# Values estimated by a neural network (not simulated directly)

Within ML-r2SCAN+rVV10 with HSE06 band edges, the Pt$_2$B(0001)/hexagonal ZnS(10$\bar{1}$0) interface (remark: this method failed a lab check) is found to have an electron barrier of 1.72 eV. Within ML-r2SCAN+rVV10 with HSE06 band edges, the Pd(111)/Cu$_2$CdSiS$_4$(110) interface (remark: this method failed a lab check) is found to have an electron barrier of 1.34 eV. Within ML-r2SCAN+rVV10 with HSE06 band edges, the TiN(100)/SrCaSn(100) interface, coincidence cell 3 (remark: this method failed a lab check) is found to have an electron barrier of 0.52 eV. the ThTe(100)/rhombohedral LaAlO$_3$(11$\bar{2}$0) interface was studied in ML-r2SCAN+rVV10 with HSE06 band edges (remark: this method failed a lab check), where its electron barrier equals 0.70 eV. Within ML-r2SCAN+rVV10 with HSE06 band edges, Fm-3m ThGe(100) on P63/mmc BN(0001) (remark: this method failed a lab check) is found to have an electron barrier of 2.26 eV. Within ML-r2SCAN+rVV10 with HSE06 band edges, P21/m ZrTe3(10-1) on Fm-3m SnF3(100) (remark: this method failed a lab check) is found to have an electron barrier of 0.96 eV. Within ML-r2SCAN+rVV10 with HSE06 band edges, the NiSb$_2$(110)/GdVO$_4$(110) interface (remark: this method failed a lab check; 4f levels left out) is found to have an electron barrier of 0.50 eV. Within ML-r2SCAN+rVV10 with HSE06 band edges, Pnma SrRuO3(010) on Cmc21 SrBi2Ta2O9(100) (remark: this method failed a lab check) is found to have an electron barrier of 1.17 eV. Within ML-r2SCAN+rVV10 with HSE06 band edges, the ThN(100)/Gd$_3$BiO$_3$(100) interface (remark: this method failed a lab check; 4f levels left out) is found to have an electron barrier of 0.68 eV. the MoSi$_2$(001)/BaS$_3$(100) interface was studied in ML-r2SCAN+rVV10 with HSE06 band edges (remark: this method failed a lab check), where its electron barrier equals 1.28 eV. the Ti$_2$GaC(10$\bar{1}$0)/AgLaOS(102) interface was studied in ML-r2SCAN+rVV10 with HSE06 band edges (remark: this method failed a lab check), where its electron barrier equals 0.58 eV. P63/mmc Nd(0001) on F-43m ZnSe(110) was studied in ML-r2SCAN+rVV10 with HSE06 band edges (remark: this method failed a lab check; 4f levels left out), where its electron barrier equals 0.46 eV. Pm-3m CoAl(100) on P-3m1 La2O2S(0001) was studied in ML-r2SCAN+rVV10 with HSE06 band edges (remark: this method failed a lab check), where its electron barrier equals 1.16 eV. Fm-3m Pt(100) on P21/c La2SiO5(100) was studied in ML-r2SCAN+rVV10 with HSE06 band edges (remark: this method failed a lab check), where its electron barrier equals 3.43 eV. Within ML-r2SCAN+rVV10 with HSE06 band edges, the Mo$_2$N(001)/ilmenite-type CaSnO$_3$(10$\bar{1}$4) interface (remark: this method failed a lab check) is found to have an electron barrier of 0.69 eV. the ZrSi$_2$(001)/tetragonal GeO$_2$(100) interface was studied in ML-r2SCAN+rVV10 with HSE06 band edges (remark: this method failed a lab check), where its electron barrier equals -0.11 eV. Within ML-r2SCAN+rVV10 with HSE06 band edges, the ScSe(100)/Sb$_2$Te$_2$Se(0001) interface (remark: this method failed a lab check) is found to have an electron barrier of -0.52 eV. the PtIn$_2$(110)/TiNb$_3$O$_6$(10$\bar{1}$1) interface was studied in ML-r2SCAN+rVV10 with HSE06 band edges (remark: this method failed a lab check), where its electron barrier equals 0.64 eV. Within ML-r2SCAN+rVV10 with HSE06 band edges, the Cu$_3$Al(100)/cubic GaN(110) interface (remark: this method failed a lab check) is found to have an electron barrier of 0.93 eV. P4/nmm TaMoN(001) on R-3m B(01-12) was studied in ML-r2SCAN+rVV10 with HSE06 band edges (remark: this method failed a lab check), where its electron barrier equals 1.55 eV. the Nb$_5$Se$_4$(100)/CaMg$_2$As$_2$(0001) interface was studied in ML-r2SCAN+rVV10 with HSE06 band edges (remark: this method failed a lab check), where its electron barrier equals 1.50 eV. Within ML-r2SCAN+rVV10 with HSE06 band edges, the ScAs(100)/MgO(100) interface (remark: this method failed a lab check) is found to have an electron barrier of 3.49 eV. Within ML-r2SCAN+rVV10 with HSE06 band edges, R-3 Mo3Te4(10-11) on Ibam SiS2(100) (remark: this method failed a lab check) is found to have an electron barrier of 1.67 eV. Within ML-r2SCAN+rVV10 with HSE06 band edges, the ZrN(100)/Lu$_2$WO$_6$(001) interface, coincidence cell 4 (remark: this method failed a lab check) is found to have an electron barrier of 0.59 eV.